## PdS5Te15 (space group P21, #4)
ML-DFT-HSE06 results
estimated band gap: 0.84 eV

## FrTaAl2O6 (space group Pmn21, #31)
ML-DFT-HSE06 results
estimated band gap: 5.43 eV

## FrBa2F6 (space group Fd-3m, #227)
ML-DFT-HSE06 results
estimated band gap: 0.00 eV

## Lu2Ge2O7 (space group Pnma, #62)
ML-DFT-HSE06 results
estimated band gap: 5.39 eV